Q: What does ML-r2SCAN+rVV10 give for P63/mmc Tl(0001) on P63/mmc Mg(0001) (remark: this method failed a lab check)?
A: The interfacial work of separation is 0.98 J m⁻².

Task: estimate the ML-r2SCAN+rVV10 result for Fm-3m TaN(100) on P42/n Hf3Ge(100) (remark: this method failed a lab check).
Answer: interfacial work of separation 3.46 J m⁻²

Task: estimate the ML-r2SCAN+rVV10 result for Pnma LaGaO3(100) on F-43m VFeSb(110) (remark: this method failed a lab check).
Answer: interfacial work of separation 2.26 J m⁻²

Task: estimate the ML-r2SCAN+rVV10 result for Ru5Si3 (010) [Pbam]/AlN (11-20) [P6_3mc] (remark: this method failed a lab check).
Answer: interfacial work of separation 2.39 J m⁻²

Q: What does ML-r2SCAN+rVV10 give for Pt (111) [Fm-3m]/SrSi6N8 (010) [Imm2] (remark: this method failed a lab check)?
A: The interfacial work of separation is 2.66 J m⁻².

Task: estimate the ML-r2SCAN+rVV10 result for Ag3Sn (001) [Pmmn]/CsH (110) [Fm-3m], fit 2 (remark: this method failed a lab check).
Answer: interfacial work of separation 0.71 J m⁻²

Task: estimate the ML-r2SCAN+rVV10 result for BiS2 (110) [C2/m]/Si2N2O (110) [Cmc2_1], fit 3 (remark: this method failed a lab check).
Answer: interfacial work of separation 1.10 J m⁻²

Task: estimate the ML-r2SCAN+rVV10 result for PbTe (100) [Fm-3m]/MoTe2 (0001) [P6_3/mmc] (remark: this method failed a lab check).
Answer: interfacial work of separation 0.36 J m⁻²

Task: estimate the ML-r2SCAN+rVV10 result for R-3m BaGeF6(11-20) on Cc Cu2SnS3(010) (remark: this method failed a lab check).
Answer: interfacial work of separation 0.33 J m⁻²

Task: estimate the ML-r2SCAN+rVV10 result for YTaO4 (001) [P2/c]/In (110) [I4/mmm] (remark: this method failed a lab check).
Answer: interfacial work of separation 0.60 J m⁻²

Q: What does ML-r2SCAN+rVV10 give for WSi2 (001) [I4/mmm]/MnF2 (110) [P4_2/mnm] (remark: this method failed a lab check)?
A: The interfacial work of separation is 1.08 J m⁻².

Q: What does ML-r2SCAN+rVV10 give for ZrN (100) [Fm-3m]/YB2 (10-10) [P6/mmm] (remark: this method failed a lab check)?
A: The interfacial work of separation is 3.38 J m⁻².

Task: estimate the ML-r2SCAN+rVV10 result for HfO2 (001) [P4_2/nmc]/Bi12SiO20 (100) [I23] (remark: this method failed a lab check).
Answer: interfacial work of separation 1.23 J m⁻²

Q: What does ML-r2SCAN+rVV10 give for Lu2Ti2O7 (110) [Fd-3m]/Nb2O5 (100) [C2/c] (remark: this method failed a lab check)?
A: The interfacial work of separation is 1.42 J m⁻².

Q: What does ML-r2SCAN+rVV10 give for Zr2Ni (101) [I4/mcm]/Zn3Mo2O9 (001) [P2_1/m] (remark: this method failed a lab check)?
A: The interfacial work of separation is 3.44 J m⁻².

Q: What does ML-r2SCAN+rVV10 give for Sr2In2O5 (100) [Ima2]/BiAlO3 (11-20) [R3c] (remark: this method failed a lab check)?
A: The interfacial work of separation is 2.24 J m⁻².